These calculated values have been blurred a little, so none is exact

Calculations on a vacancy of Si next to interstitial Li in α-quartz SiO2 with approximate HSE06 (remark: the host may rearrange around v_Si–Li_i(-1)) yield a ε(-1/-2) above the valence band maximum of 4.11 eV.

Calculations on substitutional Ge on the Si sublattice beside Al on the Si site in β-Si3N4 with approximate HSE06 (remark: Al_Si–Ge_Si(-3) has rearranged away from the named sites; some electrons of Al_Si–Ge_Si(-3) may be the host's own) yield a ε(-1/-3) referenced to the valence band edge of 5.39 eV.